Task: estimate the ML-HSE06 result for monoclinic BiNiCuF6 in P2.
Answer: estimated VBM–CBM gap 2.8 eV

Task: estimate the ML-HSE06 result for triclinic Nb2TlCsO7 in P1.
Answer: estimated VBM–CBM gap 3.1 eV

Task: estimate the ML-HSE06 result for orthorhombic Nb3ScAuBa in Pnma.
Answer: estimated VBM–CBM gap 0.0 eV

Q: What does ML-HSE06+D3 give for hexagonal LaHCl2 in P6_3/mmc?
A: The estimated VBM–CBM gap is 5.6 eV.

Q: What does ML-HSE06 give for monoclinic La6P3Se2S in C2/m?
A: The estimated VBM–CBM gap is 0.0 eV.

Task: estimate the ML-HSE06 result for monoclinic MoAs2O5 in C2/c.
Answer: estimated VBM–CBM gap 2.4 eV

Task: estimate the ML-DD-r2SCANH with spin-orbit coupling result for K3TlFe2Ge2Te8 in P222.
Answer: estimated VBM–CBM gap 1.3 eV

Q: What does ML-HSE06 give for triclinic C16H10Br2F4N6O2 in P-1?
A: The estimated VBM–CBM gap is 3.8 eV.

Q: What does ML-HSE06 give for monoclinic CuKTe3 in P2_1/m?
A: The estimated VBM–CBM gap is 0.0 eV.

Task: estimate the ML-HSE06 result for tetragonal Au2Pd2Cd2Y2Sr5 in I-42m.
Answer: estimated VBM–CBM gap 0.0 eV

Q: What does ML-HSE06 give for triclinic RuHg3Mg8S12 in P1?
A: The estimated VBM–CBM gap is 1.6 eV.

Task: estimate the ML-HSE06+D3 result for cubic HgCs2Te in Fm-3m.
Answer: estimated VBM–CBM gap 2.4 eV

Task: estimate the ML-HSE06 result for monoclinic TlNa2KI4 in P2/m.
Answer: estimated VBM–CBM gap 3.9 eV

Q: What does ML-HSE06 give for Ag2ScInSe4 in Pmn21?
A: The estimated VBM–CBM gap is 2.0 eV.

Q: What does ML-HSE06 give for Ba3UN4 in Fmm2?
A: The estimated VBM–CBM gap is 1.9 eV.

Q: What does ML-HSE06 give for monoclinic PdSnTe2 in P2_1/c?
A: The estimated VBM–CBM gap is 0.0 eV.

Task: estimate the ML-HSE06 result for cubic NbIrBa2O6 in Fm-3m.
Answer: estimated VBM–CBM gap 2.7 eV

Q: What does ML-HSE06 give for CsGaSi7Se12 in R3?
A: The estimated VBM–CBM gap is 3.2 eV.

Task: estimate the ML-GW (G₀W₀@r2SCAN) result for orthorhombic Sr2BaTe2SO12 in Ama2.
Answer: estimated VBM–CBM gap 5.4 eV

Task: estimate the ML-HSE06 result for H13C10N6O3 in P-3.
Answer: estimated VBM–CBM gap 3.4 eV

Task: estimate the ML-GW (G₀W₀@r2SCAN) result for monoclinic MoInAuS4 in Pc.
Answer: estimated VBM–CBM gap 1.6 eV

Task: estimate the ML-HSE06 result for C16H13BF2O3 in P-1.
Answer: estimated VBM–CBM gap 3.2 eV

Q: What does ML-HSE06 give for monoclinic AgBaSi in P2_1/c?
A: The estimated VBM–CBM gap is 0.0 eV.

Task: estimate the ML-HSE06 result for triclinic Zn6Pu15Ac5C2Br36 in P-1.
Answer: estimated VBM–CBM gap 0.6 eV

Q: What does ML-GW (G₀W₀@HSE06) give for trigonal Mn3AsO4 in P-3m1?
A: The estimated VBM–CBM gap is 1.7 eV.

Task: estimate the ML-HSE06 result for BaNb7O9 in P4/mmm.
Answer: estimated VBM–CBM gap 0.0 eV

Q: What does ML-HSE06 give for triclinic BaBi3Sn3 in P-1?
A: The estimated VBM–CBM gap is 0.0 eV.

Task: estimate the ML-HSEsol result for NbO(AsO4) in P212121.
Answer: estimated VBM–CBM gap 4.6 eV

Task: estimate the ML-HSE06 result for Ba5GdYAl(BNO2)(BO3)5 in P1.
Answer: estimated VBM–CBM gap 5.0 eV

Q: What does ML-HSE06 give for monoclinic MnNiCu2Te4 in C2?
A: The estimated VBM–CBM gap is 0.0 eV.

Q: What does ML-HSE06 give for orthorhombic Zn4LiP3 in I2_12_12_1?
A: The estimated VBM–CBM gap is 1.4 eV.

Task: estimate the ML-HSE06 result for monoclinic AlGa2AsTe3 in Pc.
Answer: estimated VBM–CBM gap 1.2 eV